# Predictions of a model fitted to DFT for possibly hypothetical materials (not calculations)

crystal & symmetry & case & method & remark & result \\
\hline
HfY$_4$B$_4$N$_6$O$_6$ & P6$_3$/mmc & - & ML-r2SCAN & - & isochoric specific heat capacity (298 K) 0.460 J g⁻¹ K⁻¹ \\
Mn$_4$P$_3$ & C2/m & V$_\text{Mn}^{0}$, Mn-rich conditions & ML-r2SCAN & - & defect formation energy without geometry optimisation 1.24 eV \\
C$_6$H$_2$O$_2$F$_4$ & P2$_1$/c & - & ML-r2SCAN+rVV10 & - & estimated hydrostatic deformation potential of the lowest direct gap (dE/d ln V) 0.51 eV \\
RhGeTe & Pbca & I$_\text{Te}$, optimal growth conditions for forming the defect & ML-r2SCAN with HSE06 band edges & further charges may be stable & charge-state +1 formation energy (E$_F$ at the VB maximum) 0.84 eV \\
In$_8$Mg$_3$Sr$_3$ & Immm & - & ML-r2SCAN & - & ρλ 26.9 ×10⁻¹⁶ Ω m² \\
Mg$_3$ZnO$_4$ & Pmn2$_1$ & - & ML-r2SCAN & - & crystallographic density D$_x$ 3.55 g cm⁻³ \\
UCsO$_3$F & P2$_1$/m & - & ML-r2SCAN & - & energy separation between the two highest valence bands 0.092 eV \\
Sr$_3$BaTe$_4$ & Pm$\bar{3}$m & - & ML-r2SCAN+rVV10 and r2SCAN & - & total infrared absorption intensity 1277 km/mol \\
SrPtAs$_2$O$_8$ & C2/m & - & ML-r2SCAN & - & elastic modulus 97 GPa \\
MgZrNi10 & Pmmm & - & ML-r2SCAN & - & elastic modulus 226 GPa \\
CaSr$_4$O$_5$ & I4/m & Nd$_\text{Ca}$, optimal growth conditions for forming the defect & ML-r2SCAN with HSE06 band edges & further charges may be stable & charge-state +1 formation energy (E$_F$ at the VB maximum) -4.35 eV \\
Sr$_2$B$_3$C$_2$ & Cmmm & - & ML-r2SCAN & - & widest gap in the phonon density of states 316 cm^-1 \\